Estimated by a model fitted to DFT

We ran estimated r2SCAN+rVV10 on HfB2(10-11) on Hf5Ge3(10-10) and found that its work of separation is 4.3 J/m².
When HfB2(10-11) on Zr2InN(0001) is calculated with estimated r2SCAN+rVV10, the work of separation is 4.4 J/m².
When InGaO3(10-10) on NaYS2(0001) is calculated with estimated r2SCAN+rVV10, the work of separation is 0.7 J/m².
We ran estimated r2SCAN+rVV10 on Fe3C(010) on TmAu(110) and found that its work of separation is 3.1 J/m².
When Fe2B(001) on IrGe(001) is calculated with estimated r2SCAN+rVV10, the work of separation is 3.4 J/m².
When HoTe(100) on NbRuSb(110) is calculated with estimated r2SCAN+rVV10 (remark: this method failed a lab check: work of separation), the work of separation is 1.8 J/m².
When YMg(111) on NaCl(100) is calculated with estimated r2SCAN+rVV10 (remark: this method failed a lab check: work of separation), the work of separation is 0.4 J/m².
We ran estimated r2SCAN+rVV10 on Ru7B3(0001) on Xe(111) (remark: this method failed a lab check: work of separation) and found that its work of separation is 0.4 J/m².
When NbAs2(20-1) on Ti5Si4(101) is calculated with estimated r2SCAN+rVV10, the work of separation is 2.8 J/m².
We ran estimated r2SCAN+rVV10 on Na(110) deposited on Pd2Si(11−21) (remark: this method has passed no lab check, and failed one on pairs that react) and found that its work of separation is 1.5 J/m².
We ran estimated r2SCAN+rVV10 on Pt2Si(101) on ZrTe(10-11) and found that its work of separation is 2.9 J/m².
We ran estimated r2SCAN+rVV10 on TaMoN(001) on AgInTe2(110) (remark: this method failed a lab check: work of separation) and found that its work of separation is 0.9 J/m².
We ran estimated r2SCAN+rVV10 on Fm-3m ThGe(100) on C2/m Y2Si2O7(110) (remark: this method failed a lab check: work of separation) and found that its work of separation is 0.9 J/m².
When Pm-3m SrTiO3(100) on Fm-3m Xe(100) is calculated with estimated r2SCAN+rVV10, the work of separation is 0.2 J/m².
When YCu5(10-10) on Ta3N5(001) is calculated with estimated r2SCAN+rVV10 (remark: this method failed a lab check: work of separation), the work of separation is 3 J/m².
We ran estimated r2SCAN+rVV10 on CoGa3(001) on HgI2(001) (remark: this method failed a lab check: work of separation) and found that its work of separation is 0.8 J/m².